As for orthorhombic MgS₄Hg₄Se (Imm2, orthorhombic), its ML-estimated phonon thermal conductivity is 0.78 W/(m K).
As for CdK₂GeTe₄, its ML-estimated phonon thermal conductivity is 0.54 W/(m K).